{"compound": "RuMg2ONCl5", "space_group": "No. 62", "method": "ML-r2SCAN", "r²SCAN energy gap without spin-orbit interaction [eV]": 2.00}
{"compound": "C12H18ClSeO", "space_group": "No. 2", "method": "ML-r2SCAN", "r²SCAN energy gap without spin-orbit interaction [eV]": 2.96}